- Ru2IrO5 (C2/c), (100) surface: ML-DFT-r2SCAN work function 5.21 eV
- Zr2Al (I4/mcm), (112) surface: ML-DFT-PBEsol work function 3.68 eV
- PmRu (Pm-3m, #221), (210) face: ML-DFT-r2SCAN work function 3.03 eV
- LaVAl2 (Cmcm), (130) surface: ML-DFT-r2SCAN work function 3.52 eV